Machine-learned estimates follow: all values approximate what the named method would give, and none is a calculation or measurement. Some random noise has been added.

The surrogate r2SCAN functional places the relaxed film-substrate work of separation for the TiN(001)/NaCl(001) (rock salt structure) stack with 11.6 S atoms per square nanometre between the layers (remark: not checked against measurements) at 0.1 J/m².
Within the surrogate r2SCAN+rVV10 approximation, the work of separation (relaxed, with the impurity staying on whichever surface gives the lower energy) for the Re(0001)/tugarinovite-type MoO2(010) interface after the addition of a sheet density of 1.4e15 F atoms per cm² (remark: this method has passed no lab check, and failed one on pairs that react) takes the value 0.8 J/m2.
The entry for an interface holding 0.43 ML of Cl between Bi(0001) and molybdenum disilicide-type MoSi2(110) (remark: not checked against measurements) records the surrogate r2SCAN relaxed separation work as 0.2 J/m2.
According to surrogate r2SCAN+rVV10, the separation energy per unit area (after relaxation, impurity kept on the side that minimizes the energy) for Pt3Sn(111) on TiC(001) (rock salt structure) with 10.7 atoms/nm² of S where the two meet (remark: this method has passed no lab check, and failed one on pairs that react) equals about 0.63 J/m².
Based on surrogate r2SCAN+rVV10, the interfacial work of separation (both surfaces relaxed, impurity retained by the one that binds it more strongly) for Ni(001) on MgGa2O4(001) (spinel structure) with Zr impurities at 1.3e15 cm⁻² between them (remark: this method failed a lab check: a work of adhesion's change between two substrates) is estimated at 2.1 J/m².
The short answer is that the surrogate r2SCAN+rVV10 work of separation after relaxation for Pt(001) bonded to RuO2(101) (rutile structure) with F at a dose of 8.2e14 cm^-2 in between (remark: this method has passed no lab check, and failed one on pairs that react) is about 1.6 J/m2.
Estimated separation energy per unit area (after relaxation, impurity kept on the side that minimizes the energy) for Al-ended LiAlO2(101) (γ-LiAlO2 structure) coated with In(101), with Cr at 12.0 atoms per nm² at the boundary (remark: not checked against measurements) (surrogate r2SCAN): about 1.5 J/m2.
Evaluating the work of separation for Cu(111) deposited over 0.69 ML of F on rhombohedral trifluoride-type AlF3(01-12) (remark: this method failed a lab check: a work of adhesion's change between two substrates) with surrogate r2SCAN+rVV10 gives 0.6 J/m2.
For Sr-ended SrVO3(001) (cubic perovskite structure) covered first with 1.4e15 H atoms per square centimetre and then with In(101) (remark: this method has passed no lab check, and failed one on pairs that react), the impurity-modified work of separation expected from surrogate r2SCAN+rVV10 is about 0.32 J/m².
The relaxed work of separation obtained with surrogate r2SCAN+rVV10 for the TiN(001)/Mo-ended Mo3Si(110) (A15 structure) interface after the addition of 11.9 atoms/nm² of B (remark: this method has passed no lab check, and failed one on pairs that react) is 2.04 J/m².
Question: For CoAl(110) bonded to WSi-ended W5Si3-type W5Si3(110) with Cr at a coverage of 0.38 ML in between (remark: this method has passed no lab check, and failed one on pairs that react), what is the relaxed work of separation in surrogate r2SCAN+rVV10? Answer: 3.95 J/m2.
For the relaxed separation work for the Co(0001)/zircon-type ZrSiO4(100) boundary decorated with 12.6 atoms of O per square nanometre (remark: not checked against measurements), the surrogate r2SCAN value is 0.2 J/m2.
Using surrogate r2SCAN, we find that the work of adhesion (energy per area to part the interface into relaxed surfaces, leaving the impurity where the energy is lower) for the Ru(0001)/delafossite-type PdCoO2(01-12) interface after the addition of 13.1 atoms/nm² of S (remark: not checked against measurements) is 0.33 J/m².
